ML estimates for real and hypothetical materials (not calculations)

compound & symmetry & system & functional & result \\
\hline
monoclinic Ca$_{2}$MgB$_{12}$O$_{21}$ & Pm, monoclinic & calculated at 300 K & ML-r²SCAN & monoisotopic lattice thermal conductivity 3.07 W/(m·K) \\
AgBiPdSe3 & P212121 & at 300 K & ML-r²SCAN+rVV10 & monoisotopic lattice thermal conductivity 0.82 W/(m·K) \\
orthorhombic Hg$_{2}$ZnS$_{3}$ & Cmc2$_{1}$, orthorhombic & - & ML-r²SCAN & isotropic average of the lattice thermal conductivity tensor at 300 K without isotopic disorder (phonon Boltzmann equation, r2SCAN meta-GGA) 0.77 W/(m·K) \\
C5H9BCl3CuNO3 & Cc & - & ML-r²SCAN & isotropic average of the lattice thermal conductivity tensor at 300 K without isotopic disorder (phonon Boltzmann equation, r2SCAN meta-GGA) 0.94 W/(m·K) \\
tetragonal ordered Mg$_{0.2}$Zn$_{0.8}$O & I-4, tetragonal & calculated at 300 K & ML-r²SCAN & monoisotopic lattice thermal conductivity 29.8 W/(m·K) \\
trigonal SrMoSbO$_{6}$ & P-31c, trigonal & calculated at 300 K & ML-r²SCAN+U & monoisotopic lattice thermal conductivity 3.4 W/(m·K) \\
orthorhombic Ho$_{2}$FeSbO$_{7}$ & Imma, orthorhombic & calculated at 300 K & ML-r²SCAN+U & monoisotopic lattice thermal conductivity 2.50 W/(m·K) \\
monoclinic ordered Mg$_{0.25}$Hg$_{0.75}$As$_{4}$ & P2$_{1}$, monoclinic & - & ML-r²SCAN & isotropic average of the lattice thermal conductivity tensor at 300 K without isotopic disorder (phonon Boltzmann equation, r2SCAN meta-GGA) 0.45 W/(m·K) \\